Approximate values from a learned model (not calculations)

Crystal	Symmetry	Theory	Result
NaSrScCl$_{6}$	P$\bar{3}$1c	ML-r²SCAN+rVV10	hole effective mass m$_{h}$* 5.1 m₀
K$_{5}$Li$_{2}$Np$_{3}$Be$_{12}$O$_{25}$	P6$_{3}$mc	ML-r2SCAN meta-GGA	hole effective mass m$_{h}$* 22.2 m₀
Na$_{5}$BiO$_{5}$	C2/m	ML-r2SCAN meta-GGA	hole effective mass m$_{h}$* 6.1 m₀
Na$_{6}$Pb$_{3}$P$_{4}$O$_{16}$	R3m	ML-r2SCAN meta-GGA	hole effective mass m$_{h}$* 4.1 m₀
MoOBr$_{3}$	P2$_{1}$/c	ML-r2SCAN meta-GGA	hole effective mass m$_{h}$* 7.0 m₀
Sn$_{8}$S$_{7}$Se	R3m	ML-HSE06 with spin-orbit coupling where it matters, averaged at 300 K, over all directions	average hole effective mass (HSE06) 0.40 m₀
H30C19N3O6F	R3m	ML-r²SCAN+rVV10	hole effective mass m$_{h}$* 12.4 m₀
C$_{16}$H$_{14}$O$_{4}$S	P$\bar{1}$	ML-r²SCAN+rVV10	hole effective mass m$_{h}$* 9.8 m₀
HUO$_{3}$Cl	P2$_{1}$/m	ML-r2SCAN meta-GGA	hole effective mass m$_{h}$* 3.3 m₀
SrGdAl3O7	Cmm2	ML-r2SCAN meta-GGA	hole effective mass m$_{h}$* 6.6 m₀
Yb(CO$_{3}$)F	C2	ML-r2SCAN meta-GGA	hole effective mass m$_{h}$* 6.2 m₀
WCdBa<sub>2</sub>O<sub>6</sub>	I4/m, tetragonal	ML-r2SCAN meta-GGA	hole effective mass m$_{h}$* 1.71 m₀
Ca2CdP2	Cmc21	ML-r²SCAN+rVV10	hole effective mass m$_{h}$* 0.54 m₀
NaLiBa$_{2}$H$_{6}$	Fm$\bar{3}$m	ML-r2SCAN meta-GGA	hole effective mass m$_{h}$* 0.67 m₀
As$_{7}$H$_{3}$NO$_{4}$Zn	Pna2$_{1}$	ML-r²SCAN+rVV10	hole effective mass m$_{h}$* 3.19 m₀
MgIn14TcO24	P-1	ML-r2SCAN meta-GGA	hole effective mass m$_{h}$* 13.7 m₀